Estimated by a model fitted to DFT

surrogate r2SCAN+rVV10 predicts that Zr2N2S (0001) (P63/mmc) covered by Nb3Ge (111) (Pm-3n) (remark: this method failed a lab check: work of separation) has an interfacial work of separation of 2.69 J m⁻². surrogate r2SCAN+rVV10 gives Pnnm OsAs2(010) on F-43m ZnS(110) an interfacial work of separation of 1.34 J m⁻². surrogate r2SCAN+rVV10 gives Fm-3m HfC(100) on Pm-3m HoRh(110) an interfacial work of separation of 2.5 J m⁻². surrogate r2SCAN+rVV10 gives MgGeAs2 (001) (I-42d) covered by CuAu (001) (P4/mmm) (remark: this method failed a lab check: work of separation) an interfacial work of separation of 2.2 J m⁻². surrogate r2SCAN+rVV10 gives Ni3Sn4 (20-1) (C2/m) covered by Ni (110) (Fm-3m) an interfacial work of separation of 3.21 J m⁻². surrogate r2SCAN+rVV10 gives SrCuAs (10-12) (P63/mmc) covered by ErSb (100) (Fm-3m) (remark: this method failed a lab check: work of separation) an interfacial work of separation of 1.11 J m⁻². surrogate r2SCAN+rVV10 predicts that C2/c Cu6Sn5(110) on Fm-3m Rh(111) has an interfacial work of separation of 3.26 J m⁻². surrogate r2SCAN+rVV10 predicts that the Rh (001)–FeB-structured ZrSi (111) interface (remark: this method has passed no lab check, and failed one on pairs that react) has an interfacial work of separation of 4.92 J m⁻².